Values estimated by a neural network for real and hypothetical materials.

HfIr₂Ge₂ in P4/nmm was studied in ML-r2SCAN, where its gravimetric heat capacity at constant volume (298 K) equals 0.169 J g⁻¹ K⁻¹.
NaK₂Sb in Fm3̄m was studied in ML-r2SCAN, where its gravimetric heat capacity at constant volume (298 K) equals 0.447 J g⁻¹ K⁻¹.
Within ML-r2SCAN+rVV10, Lu(OH)₂F in P2₁/m is found to have a gravimetric heat capacity at constant volume (298 K) of 0.423 J g⁻¹ K⁻¹.
K₂BaNpO₅ in Immm was studied in ML-r2SCAN, where its gravimetric heat capacity at constant volume (298 K) equals 0.363 J g⁻¹ K⁻¹.
BaBe2N2 in P-3m1 was studied in ML-r2SCAN, where its gravimetric heat capacity at constant volume (298 K) equals 0.467 J g⁻¹ K⁻¹.
Within ML-r2SCAN+U, Cs₁₃Fe₁₇O₃₂ in I4̄ is found to have a gravimetric heat capacity at constant volume (298 K) of 0.396 J g⁻¹ K⁻¹.
Within ML-r2SCAN+rVV10, GaCrSe3 in R3m is found to have a gravimetric heat capacity at constant volume (298 K) of 0.325 J g⁻¹ K⁻¹.
GeIn₄SnS₈ in R3m was studied in ML-r2SCAN, where its gravimetric heat capacity at constant volume (298 K) equals 0.359 J g⁻¹ K⁻¹.
CaSi2Cr2O8 in P-1 was studied in ML-r2SCAN, where its gravimetric heat capacity at constant volume (298 K) equals 0.663 J g⁻¹ K⁻¹.
disodium tetratellurite (Na₂Te₄O₉) in P1̄ was studied in ML-r2SCAN, where its gravimetric heat capacity at constant volume (298 K) equals 0.430 J g⁻¹ K⁻¹.
RbHfAuO₂ in P1̄ was studied in ML-r2SCAN+rVV10, where its gravimetric heat capacity at constant volume (298 K) equals 0.215 J g⁻¹ K⁻¹.
CdCo2O4 in Fd-3m was studied in ML-r2SCAN+rVV10, where its gravimetric heat capacity at constant volume (298 K) equals 0.417 J g⁻¹ K⁻¹.
Within ML-r2SCAN, ScTiBe30S32 in P21 is found to have a gravimetric heat capacity at constant volume (298 K) of 0.841 J g⁻¹ K⁻¹.
Within ML-r2SCAN+U, NiGa₂MoO₆ in C2/c is found to have a gravimetric heat capacity at constant volume (298 K) of 0.475 J g⁻¹ K⁻¹.
Within ML-r2SCAN+U, Cs₂CrF₆ in C2/m is found to have a gravimetric heat capacity at constant volume (298 K) of 0.446 J g⁻¹ K⁻¹.
CdSiSb₂ in I4̄2d was studied in ML-r2SCAN+rVV10, where its gravimetric heat capacity at constant volume (298 K) equals 0.241 J g⁻¹ K⁻¹.